Machine-learning estimates, not calculations

magnesium (10$\bar{1}$1) on top of scandium niobate (110) by surrogate r2SCAN+rVV10 (remark: this method failed a lab check: work of separation) -> work of separation 1.07 J/m²
lutetium monosulfide (100) on top of lanthanum antimonide (100) by surrogate r2SCAN+rVV10 -> work of separation 0.81 J/m²
Pm-3m LuPd(111) on Fd-3m LiGa(110) by surrogate r2SCAN+rVV10 -> work of separation 2.04 J/m²
P63/mmc Mo2GaC(10-10) on Fm-3m AcH2(110) by surrogate r2SCAN+rVV10 -> work of separation 1.51 J/m²
LiGa (110) on top of scandium(III) sulfide (001) by surrogate r2SCAN+rVV10 (remark: this method failed a lab check: work of separation) -> work of separation 1.13 J/m²
La(001) on C(110) (diamond structure) by surrogate r2SCAN+rVV10 (remark: this method failed its lab check) -> work of separation 3.76 J/m²
SrSn$_{2}$As$_{2}$ (0001) on top of terbium monotelluride (100) by surrogate r2SCAN+rVV10 -> work of separation 0.52 J/m²
ruthenium (10$\bar{1}$0) on top of strontium fluoride (111) by surrogate r2SCAN+rVV10 (remark: this method failed a lab check: work of separation) -> work of separation 0.7 J/m²
Hf$_{3}$Ge$_{2}$ (100) on top of pentamolybdenum trisilicide (110) by surrogate r2SCAN+rVV10 -> work of separation 3.97 J/m²
Fm-3m ZrN(100) on Fd-3m Ca2Ta2O7(100) by surrogate r2SCAN+rVV10 (remark: this method failed a lab check: work of separation) -> work of separation 1.03 J/m²
NbRh$_{3}$ (110) on top of yttrium platinum antimonide (110) by surrogate r2SCAN+rVV10 (remark: this method failed a lab check: work of separation) -> work of separation 3.31 J/m²
vanadium phosphide (10$\bar{1}$0) on top of Nb$_{3}$Si$_{2}$ (100) by surrogate r2SCAN+rVV10 -> work of separation 3.17 J/m²
Ti$_{3}$B$_{4}$ (001) on top of silver indium sulfide (101) by surrogate r2SCAN+rVV10 (remark: this method failed a lab check: work of separation) -> work of separation 2.23 J/m²
platinum (111) on a lithium fluoride (001) substrate by surrogate r2SCAN+rVV10 (remark: this method failed a lab check: a work of adhesion's change between two substrates) -> work of separation 0.51 J/m²
titanium disilicide (010) (Fddd) on top of nickel(II) sulfide (02$\bar{2}$1) by surrogate r2SCAN+rVV10 -> work of separation 2.39 J/m²
rhombohedral lanthanum aluminate (10$\bar{1}$4) on top of beryllium selenide (100) by surrogate r2SCAN+rVV10 -> work of separation 1.54 J/m²
P42/nmc ZrO2(101) on P-31m InSiTe3(0001) by surrogate r2SCAN+rVV10 -> work of separation 0.35 J/m²
Cu$_{3}$Al (100) on top of beryllium oxide (10$\bar{1}$0) by surrogate r2SCAN+rVV10 (remark: this method failed a lab check: work of separation) -> work of separation 1.11 J/m²
molybdenum (111) on top of diiridium phosphide (110) by surrogate r2SCAN+rVV10 -> work of separation 4.81 J/m²
silica (001) (I$\bar{4}$2d) on top of CaZn$_{2}$As$_{2}$ (0001) by surrogate r2SCAN+rVV10 -> work of separation 1.11 J/m²
C2/m Nb6C5(11-1) on P63/mmc AuSn(10-10) by surrogate r2SCAN+rVV10 -> work of separation 2.44 J/m²
nickel disilicide (111) on top of bismuth oxychloride (001) by surrogate r2SCAN+rVV10 (remark: this method failed a lab check: work of separation) -> work of separation 0.29 J/m²
silver subfluoride (10$\bar{1}$0) on top of indium nitride (11$\bar{2}$0) by surrogate r2SCAN+rVV10 (remark: this method failed a lab check: work of separation) -> work of separation 1.66 J/m²
TbHg (100) on top of nickel monoboride (010) by surrogate r2SCAN+rVV10 -> work of separation 3.16 J/m²
ruthenium aluminide (110) on a rock salt-structured tantalum nitride (110) substrate by surrogate r2SCAN+rVV10 (remark: this method has passed no lab check, and failed one on pairs that react) -> work of separation 4.24 J/m²
nickel subsulfide (01$\bar{1}$2) on top of silver (100) by surrogate r2SCAN+rVV10 -> work of separation 1.91 J/m²
ditantalum nitride (0001) on top of tantalum borate (110) by surrogate r2SCAN+rVV10 (remark: this method failed a lab check: work of separation) -> work of separation 3.17 J/m²
PdCu$_{3}$ (100) on top of hafnium trisulfide (001) by surrogate r2SCAN+rVV10 (remark: this method failed a lab check: work of separation) -> work of separation 1.45 J/m²
TiAl(101) on Sc-ended ScB2(0001) (aluminium diboride structure) by surrogate r2SCAN+rVV10 (remark: this method has passed no lab check, and failed one on pairs that react) -> work of separation 3.08 J/m²
indium bismuthide (001) on top of dititanium nitride (110) by surrogate r2SCAN+rVV10 -> work of separation 2.66 J/m²
vanadium diboride (10$\bar{1}$1) on top of YGe$_{3}$ (010) by surrogate r2SCAN+rVV10 -> work of separation 2.75 J/m²
TiRu (100) on top of hafnium dihydride (101) by surrogate r2SCAN+rVV10 -> work of separation 3.62 J/m²